# Surrogate-model predictions for real and hypothetical materials

Crystal, Symmetry, System, Functional, Result
AgZnAlTe₃, Cm, at 300 K, ML-r2SCAN+rVV10, c-axis lattice thermal conductivity 2.69 W m-1 K-1
RbKPdTeO₅, Pmmn, at 300 K, ML-r2SCAN meta-GGA, four-phonon share of heat-carrying phonon scattering in per cent 20.0
GdScTeO₆, Pna2₁, -, ML-r2SCAN meta-GGA, μ_0M_s 0.004 T
Si₅Tc₅MoRuW, P2/m, -, ML-r2SCAN meta-GGA, highest spin moment in any atom-centred sphere 0.51 μB